Machine-learning estimates, not calculations

Within surrogate r2SCAN, the +2 state of the Fe interstitial in bixbyite Sc2O3 is found to have a rate-limiting migration barrier of 1.43 eV.